Q: What does ML-r2SCAN meta-GGA give for CaThCrN4 (P21/m)?
A: The mean electron effective mass is 1.80 m_e.